Within ML-r²SCAN, Ba2AlRuO6 (space group Fm-3m) (at 300 K) is found to have a median phonon lifetime (heat-carrying modes) of 11.5 ps.
O6PtSbZn2 (space group C2/m) (T = 300 K) was studied in ML-r²SCAN, where its median phonon lifetime (heat-carrying modes) equals 16.0 ps.
Within ML-r²SCAN+U, Gd2Mn2O7 (space group Fd-3m) (at 300 K) is found to have a median phonon lifetime (heat-carrying modes) of 16.9 ps.
Rb3Ta(O2)4 (space group I-42m) (at 300 K) was studied in ML-r²SCAN, where its median phonon lifetime (heat-carrying modes) equals 3.07 ps.